Predictions of a model fitted to DFT for real and hypothetical materials (not calculations):

KFe4O10 (Immm, No. 71) / ML-r2SCAN+U / elastic constant (C13): 70 GPa
YCuSnTe3 (P2_1/m, No. 11) / ML-r2SCAN+rVV10 / elastic constant (C13): 24 GPa
YHfIrCo2 (I-4m2, No. 119) / ML-r2SCAN / elastic constant (C13): 103 GPa
Be3Zn2CoNiPt3 (R3m) / ML-r2SCAN / elastic constant (C13): 124 GPa
BaLaCuTe3 (Cmcm, No. 63) / ML-r2SCAN+rVV10 / elastic constant (C13): 18 GPa
Hf4Zr8Ga6O3 (P21/m) / ML-r2SCAN / elastic constant (C13): 87 GPa
Sr10Mg9Zn3Ir6Pt5 (Amm2, No. 38) / ML-r2SCAN / elastic constant (C13): 45 GPa
La3Sn2Pd10Rh4Au4 (P3m1, No. 156) / ML-r2SCAN / elastic constant (C13): 102 GPa
Zr4SnC2S (P-6m2, No. 187) / ML-r2SCAN / elastic constant (C13): 91 GPa
ZrIrPt2 (P4/mmm) / ML-r2SCAN / elastic constant (C13): 196 GPa
Ba2Ga6Sn2Ge3Pt13 (C2/m, No. 12) / ML-r2SCAN / elastic constant (C13): 92 GPa
Ta12InIr16W3 (Imm2) / ML-r2SCAN / elastic constant (C13): 210 GPa
Rb2Ba3ScV2O12 (P-3m1, No. 164) / ML-r2SCAN / elastic constant (C13): 46 GPa
Rh10BP4 (R3, No. 146) / ML-r2SCAN / elastic constant (C13): 187 GPa
Li2Zn3Al (Pmm2, No. 25) / ML-r2SCAN / elastic constant (C13): 29 GPa
VGa2Ni (I-4m2, No. 119) / ML-r2SCAN / elastic constant (C13): 108 GPa